Every entry in this file is a machine-learned estimate of what the listed functional would return, not a calculated or measured result. Some random noise has been added.

Property: relaxed work of separation; system: TiN (001) on Fe2P-type Pd2Si (11-21) with 5.6e14 S atoms per square centimetre between them (remark: this method has passed no lab check, and failed one on pairs that react); ML-r²SCAN+rVV10 value: 1.3 J/m2.
For Al on Ge's site next to Br on Si's site in zinc-blende SiGe (F-43m, an ordered alloy), we find the ML-DFT-HSE06 binding energy (positive if they attract) (between neutral defects) to be 2.3 eV.
For the total binding energy of a dopant-vacancy complex of composition Se2Ga2V in diamond-cubic Ge (Fd-3m, no. 227) (remark: all defects neutral), ML-DFT-HSE06 yields 5.93 eV.
Method: ML-r²SCAN+rVV10; property: relaxed work of separation (impurity left on the energetically preferred surface); structure: MnP-type NiSi (011) covered first with 6.0e14 atoms/cm² of F and then with Au (001) (remark: this method has passed no lab check, and failed one on pairs that react); value: about 0.8 J/m2.
The ML-DFT-HSE06 prediction for the E_bind (isolated defects minus complex) for neutral pair from neutral constituents of Ti on Ge's site next to interstitial Ni in diamond-cubic Ge (Fd-3m) is 2.0 eV.
Within the ML-DFT-r2SCAN approximation, the relaxed work of separation for an overlayer of Sn (100) on Si-terminated 312 MAX-type Ti3SiC2 (0001) with F at 6.2 atoms per nm² at the buried interface (remark: not checked against measurements) takes the value about 0.6 J/m2.
Result for the C interstitial at the buried interface of amorphous Hf0.5Zr0.5O1.45N0.36-covered Si (001) (remark: an idealized interface; a learned potential made the glass), ML-DFT-r2SCAN level, best-site segregation energy: -1.4 eV.
As for the Ag (001)/olivine-type BeAl2O4 (100) interface after the addition of 10.4 atoms/nm² of S (remark: this method failed a lab check: a work of adhesion's change between two substrates), the relaxed separation work with ML-r²SCAN+rVV10 comes out at 0.88 J/m2.
When a cluster of one Si and one Mg substituted next to a vacancy in germanium (remark: all defects neutral) is treated with ML-DFT-HSE06, the total cluster binding energy is 2.1 eV.
Going by ML-DFT-HSE06, the binding energy of the added interstitial for an extra Nb atom between lattice sites bound to the vacancy-centred Zn2V cluster in Si-I (remark: all defects neutral) should be 2.3 eV.
Next is Ti-terminated 211 MAX-type Ti2AlN (0001) covered first with 0.67 ML of B and then with Mg (0001) (remark: not checked against measurements), where ML-DFT-r2SCAN puts the separation energy per unit area (after relaxation, impurity kept on the side that minimizes the energy) at about 2.87 J/m2.
The E_bind (positive = bound) for neutral pair from neutral constituents obtained with ML-DFT-HSE06 for barium at the silicon position paired with niobium in an interstitial position (Ba_Si–Nb_i) in beta-silicon nitride is 8.0 eV.
